Rough figures, taken from calculations and perturbed at random

approximate DFT-HSE06 predicts that La on Hf's site next to a vacancy of O in monoclinic HfO2 in P21/c has a binding energy (positive if they attract) (La_Hf(0) + v_O(+2) → La_Hf–v_O(+2)) of 0.61 eV.

approximate DFT-HSE06 gives F on O's site next to Ti on Al's site in α-Al2O3 in R-3c a binding energy (positive if they attract) (F_O(+1) + Ti_Al(+1) → F_O–Ti_Al(+2)) of -0.44 eV.

approximate DFT-HSE06 gives Nb on Zr's site next to interstitial H in monoclinic ZrO2 in P21/c a binding energy (positive if they attract) (Nb_Zr(-1) + H_i(-1) → Nb_Zr–H_i(-2)) of -0.02 eV.

approximate DFT-HSE06 predicts that the complex formed by interstitial F and P replacing C (Fᵢ–P_C) in 4H-SiC has a binding energy (positive if they attract) (between neutral defects) of 4.02 eV.